Machine-learning estimates, not calculations

Within ML-HSE06, the first-neighbour pair formed by a single Si atom replacing C and the Fe_i defect in 4H-SiC is found to have a binding energy of the neutral pair of 0.35 eV.
Si on the Zn sublattice paired with interstitial F at nearest-neighbour distance in InGaZnO4 (P2/m) (an ordered alloy) was studied in ML-HSE06, where its equilibrium binding energy at mid-gap equals 0.84 eV.
Within surrogate HSE06, the Li_i defect and Ta substituting for Hf side by side in monoclinic HfO2 (P21/c) is found to have a binding energy (positive if they attract) (Ta_Hf(-1) + Li_i(+1) → Ta_Hf–Li_i(0)) of 0.57 eV.
A complex of Na substituting for Ga and Cl substituting for O at nearest-neighbour separation in monoclinic Ga2O3 was studied in ML-HSE06, where its pair binding energy (Cl_O(+1) + Na_Ga(+1) → Cl_O–Na_Ga(+2)) equals 0.54 eV.
Within ML-HSE06, a nearest-neighbor pair of a K_i interstitial and interstitial C in wurtzite GaN (P63mc) is found to have a binding energy (positive if they attract) (C_i(0) + K_i(+1) → C_i–K_i(+1)) of 0.56 eV.
Within surrogate HSE06, Y substituting for Si beside Al replacing a Si atom in α-quartz SiO2 is found to have a neutral-state association energy of 1.17 eV.
Within ML-HSE06, W on Hf's site next to a vacancy of Hf in Hf0.5Zr0.5O2 in hafnia's polar orthorhombic form, with Hf and Zr in alternate (001) planes is found to have a binding energy of the complex formed via W_Hf(+2) + v_Hf(-4) → W_Hf–v_Hf(-2) of 1.86 eV.
An extra, interstitial F atom beside Re replacing a Zr atom in monoclinic ZrO2 was studied in ML-estimated HSE06, where its binding energy in the neutral charge state equals 2.71 eV.